# Neural-network predictions for known or invented materials

Calculations on V_As[0] in Au3As2 in Pnma (arsenic-rich environment) with ML-r²SCAN yield an E_f of 0.84 eV.
Calculations on RhO2 on diamond(111) with ML-r²SCAN yield an interface energy of 2.37 J/m2.
With ML-r²SCAN, we obtain for a dilute Sb solute in bct In an enthalpy of solution from the pure element of 0.38 eV.
Calculations on Al_Ge in Sr2GeS4 in Ama2 with ML-HSE06 (remark: further charges may be stable) yield a (0/-) charge transition level above the VBM of 0.72 eV.
With ML-r2SCAN+U and HSE06, we obtain for Sb2Mo3O12 in I-4 a total (electronic + ionic) dielectric constant of 19.5.
With ML-r2SCAN+D3, we obtain for a-Sb34Ge17S49 (remark: a learned potential made the glass) a formation energy of -0.15 eV/atom.
Calculations on AgZn2AlTe4 in I-4 with ML-r²SCAN yield a G-modulus of 21.3 GPa.
With ML-r²SCAN, we obtain for (Na,Te)Ox-inserted amorphous SiO2/HfO2 (inserted cations: 75% Na, 25% Te) (remark: a learned potential made the glass; this method failed a lab check; the HfO2 is largely crystalline) a threshold voltage shift of -1.372 V.
Calculations on TiTc(110) on top of GeSb2Te4(0001) with ML-r2SCAN+rVV10 with HSE06 band edges (remark: this method failed a lab check) yield an n-type Schottky barrier height of -0.05 eV.
With ML-HSE06, we obtain for the (010) Al20CuAg3Te32 surface in P212121 (from the bulk band edges) an IP of 5.54 eV.
Calculations on a-Sb16Ge13Se32S39 with ML-r²SCAN (remark: a learned potential made the glass) yield a static relative permittivity of 11.2.
Calculations on amorphous 47.2B2O3-40ZrO2-12.8P2O5 (mol%) with ML-r2SCAN+rVV10 (remark: a learned potential made the glass) yield an elastic modulus (E) of 56 GPa.
Calculations on MgNi5 in C2/m with ML-r²SCAN yield an intraband plasma frequency of 4.95 eV.
Calculations on ZrMo2 deposited on β-Ga2O3(001) with ML-r2SCAN with HSE06 band edges (remark: this method failed a lab check) yield an n-type Schottky barrier height of 0.08 eV.
With ML-r²SCAN, we obtain for a-Si0.63Ta0.37O1.233N0.635 (remark: a learned potential made the glass) a formation energy of -2.18 eV/atom.
With ML-r2SCAN+rVV10, we obtain for C16H14O5 in P-1 a me* of 7.3 m_e.